Estimated by a model fitted to DFT

[surrogate r2SCAN+rVV10] Pt₅Se₄(001) [P2₁/c] on RbCaF₃(110) [Pm3̄m] (remark: this method failed a lab check: work of separation): work of separation per unit area = 0.62 J/m^2
[surrogate r2SCAN+rVV10] Pmmn Cu3Al(100) on R-3 CaSnF6(01-12) (remark: this method failed a lab check: work of separation): work of separation per unit area = 0.54 J/m^2
[surrogate r2SCAN+rVV10] P63/mmc Ta2GaC(0001) on R-3m HgIn(11-20): work of separation per unit area = 2.75 J/m^2
[surrogate r2SCAN+rVV10] Fm-3m Yb(110) on Fm-3m Cu(100): work of separation per unit area = 2.13 J/m^2
[surrogate r2SCAN+rVV10] WC(112̄0) [P6̄m2] on RbI(100) [Fm3̄m] (remark: this method failed a lab check: work of separation): work of separation per unit area = 0.8 J/m^2
[surrogate r2SCAN+rVV10] Sb(0001) [R3̄m] on Ba₂PbO₄(110) [I4/mmm] (remark: this method failed a lab check: work of separation): work of separation per unit area = 0.64 J/m^2
[surrogate r2SCAN+rVV10] Ir(001)–tugarinovite-structured MoO₂(1̄01) interface (remark: this method has passed no lab check, and failed one on pairs that react): interface separation energy = 2.41 J/m^2
[surrogate r2SCAN+rVV10] Ag₂SeO₄(011) [Fddd] on MgRh₂O₄(110) [Fd3̄m]: work of separation per unit area = 1.74 J/m^2
[surrogate r2SCAN+rVV10] FeNi₃(100) [Pm3̄m] on ScAl₃(110) [Pm3̄m]: work of separation per unit area = 3.59 J/m^2
[surrogate r2SCAN+rVV10] Fm-3m Au(110) on C2/m CuAl(10-1): work of separation per unit area = 3.09 J/m^2
[surrogate r2SCAN+rVV10] Ru(0001)–molybdenum disilicide-structured MoSi₂(001) interface (remark: this method has passed no lab check, and failed one on pairs that react): interface separation energy = 4.68 J/m^2
[surrogate r2SCAN+rVV10] LuPd(100) [Pm3̄m] on Pd₃S(110) [Cmcm]: work of separation per unit area = 4.48 J/m^2
[surrogate r2SCAN+rVV10] TiGa₃(001) [I4/mmm] on Bi(0001) [R3̄m]: work of separation per unit area = 1.12 J/m^2
[surrogate r2SCAN+rVV10] Ti₂O₃(0001) [R3̄c] on Ti₃AlC₂(0001) [P6₃/mmc]: work of separation per unit area = 3.32 J/m^2
[surrogate r2SCAN+rVV10] CoSi(110) [P2₁3] on Hf₅Ge₃(101̄0) [P6₃/mcm]: work of separation per unit area = 4.02 J/m^2
[surrogate r2SCAN+rVV10] I4/mmm In(110) on I-43d Cu15Si4(100): work of separation per unit area = 1.94 J/m^2